Approximate values from a learned model for materials that may not exist:

ML-r2SCAN, quasi-harmonic to first order gives orthorhombic CoGa14Hf7Y3Ge14 [No. 35] a mean linear thermal expansion coefficient at 300 K from r2SCAN of 12.4 ×10⁻⁶ K⁻¹.
an ML model of a dielectric-dependent hybrid+SOC predicts that the SrSnO3–LaAl0.25Sc0.75O3 heterointerface on LaGaO3(001) (remark: this method failed a lab check) has a conduction band offset E_c(LaAl0.25Sc0.75O3) − E_c(SrSnO3) of 2.36 eV.
ML-r2SCAN predicts that (Po,Te)O_x-inserted amorphous SiO2/HfO2 (inserted cations: 75% Po, 25% Te) (remark: a learned potential made the glass; this method failed a lab check; the HfO2 is largely crystalline) has a threshold voltage shift of -0.891 V.
ML-r2SCAN+rVV10 predicts that I4/mmm La2O2Te(103) on P4/nmm SnO(001) (remark: this method failed a lab check) has a work of separation of 0.42 J/m^2.
ML-r2SCAN gives triclinic Ga15Sm17O48 [No. 2] an ε(0) of 22.6.
ML-r2SCAN predicts that an isolated Ge impurity in tetragonal Ga [No. 141] has a ΔH_sol (elemental solute reference) of 0.54 eV.
ML-r2SCAN predicts that the (110) surface plane of orthorhombic ZnRh2Zr2 [No. 71] has an E_surf of 1.73 J/m^2.
ML-r2SCAN predicts that the (110) surface of Mg3Zn4Ga4 [Immm] has an E_surf of 0.76 J/m^2.
ML-r2SCAN+rVV10 predicts that monoclinic Be2HgSe3 [No. 9] has a conduction-band effective mass of 0.236 m_0.
an ML model of the study of adsorption in HSE06 (starting from r2SCAN+rVV10's structures) gives the (10-14) surface plane of rhombohedral HfZrCBi [No. 160] a HSE06 ΔE_ads(H) of -0.75 eV.
ML-HSE06 predicts that Sr12Ca10NbMoO36 [Fmm2] has a predicted VBM–CBM gap of 1.65 eV.
ML-r2SCAN+rVV10 predicts that NiSi(111) [Pnma] grown on SnO2(100) [P4_2/mnm] (remark: this method failed a lab check) has a work of separation of 2.09 J/m^2.
ML-r2SCAN gives a-Ga2O3-In2O3-SnO2 (30.5 mol% SnO2 and 21.2 mol% In2O3, balance Ga2O3) (remark: a learned potential made the glass) a static k value of 13.4.
ML-r2SCAN predicts that a-SiO2-Y2O3-Ta2O5 (molar ratio 81:16.7:2.4) (remark: a learned potential made the glass) has a predicted E_g (with band tails) of 4.54 eV.
ML-r2SCAN predicts that the (100) surface plane of monoclinic Nb7As4 [No. 12] has an E_surf of 1.58 J/m^2.
ML-HSE06 predicts that a nitrogen atom occupying an oxygen lattice site in tetragonal InMg2AgO4 [No. 121] (remark: further charges may be stable) has an ε(1+/0) − E_v of 0.22 eV.
ML-HSE06+SOC gives the Si0.125Ge0.875–Si0.1875Ge0.6875Sn0.125 heterointerface on InP(110) (remark: this method failed a lab check) a conduction band offset E_c(Si0.1875Ge0.6875Sn0.125) − E_c(Si0.125Ge0.875) of 0.13 eV.
ML-r2SCAN+rVV10 with HSE06 band edges predicts that Fm-3m Co2MnSi(110) on P-3m1 Ge2Sb2Te5(0001) (remark: this method failed a lab check) has an n-type barrier height of -0.01 eV.
ML-r2SCAN predicts that the (331) surface plane of cubic WBa3O6 [No. 225] has an E_vac − E_VBM of 3.99 eV.
ML-r2SCAN gives monoclinic CsTcO5SeCl [No. 14] a formation energy of -1.42 eV/atom.
ML-r2SCAN+rVV10 gives Co(10-10) [P6_3/mmc] grown on B(10-11) [R-3m], lattice match 2 (remark: this method failed a lab check) a work of separation of 4.08 J/m^2.
ML-r2SCAN with HSE06 band edges gives α-Ga2O3(11-20) contacted by Yb3Ge5 (remark: this method failed a lab check) an n-type barrier height of 0.51 eV.
ML-HSE06 with spin-orbit coupling gives cubic Al2BaO4 [No. 227] a predicted VBM–CBM gap of 4.72 eV.
ML-HSE06 gives monoclinic Cd3Sr6Rb2I6O7 [No. 14] a high-frequency dielectric constant ε_∞ of 3.50.